Surrogate-model predictions for possibly hypothetical materials (not simulated directly).

Crystal, Method, Energy per unit area to separate the interface into unrelaxed slabs [J m⁻²]
single-layer MoSSe (S side down) supported on ZrSiSe, ML-r2SCAN+rVV10, 0.30
single-layer PtSe₂ supported on PdBi₂, ML-r2SCAN+rVV10, 0.43
single-layer Sb₂Te₃ supported on Pd(100), ML-r2SCAN+rVV10, 2.36
single-layer BiOI supported on Td-WTe₂, ML-r2SCAN+rVV10, 0.21
single-layer α-In₂Se₃ (tetrahedral In down) supported on Sb(011̄2), ML-r2SCAN+rVV10, 0.28
single-layer PtSe₂ supported on HfSiS, ML-r2SCAN+rVV10, 0.30
single-layer ZrNCl supported on Ru(112̄0), ML-r2SCAN+rVV10, 0.82
monolayer MoSi2N4 on NbS2, ML-r2SCAN+rVV10, 0.32
single-layer arsenene supported on Ni(111), ML-r2SCAN+rVV10, 1.70
single-layer MoSi₂N₄ supported on Mo(110), ML-r2SCAN+rVV10, 0.87
single-layer GaTe supported on NbSe₂, ML-r2SCAN+rVV10, 0.26
monolayer antimonene on Pb(100), ML-r2SCAN+rVV10, 0.38
single-layer WSSe (S side down) supported on In(101), ML-r2SCAN+rVV10, 0.42
single-layer Sb₂Te₃ supported on Ni(100), ML-r2SCAN+rVV10, 2.68
single-layer PdS₂ supported on TiS₂, ML-r2SCAN+rVV10, 0.27
single-layer ZrS₃ supported on Cu(100), ML-r2SCAN+rVV10, 2.07
single-layer PtTe₂ supported on NiTe₂, ML-r2SCAN+rVV10, 0.40
single-layer ZrS₂ supported on Hf(0001), ML-r2SCAN+rVV10, 3.24
monolayer BiOCl on MoSi2(110), ML-r2SCAN+rVV10, 0.50
single-layer phosphorene supported on Rh(111), ML-r2SCAN+rVV10, 3.84
single-layer Sb₂Te₃ supported on NbSe₂, ML-r2SCAN+rVV10, 0.31
single-layer antimonene supported on TaN(110), ML-r2SCAN+rVV10, 2.48
single-layer Bi₂Se₃ supported on Tl(0001), ML-r2SCAN+rVV10, 0.52
single-layer WSSe (Se side down) supported on Sn(100), ML-r2SCAN+rVV10, 0.39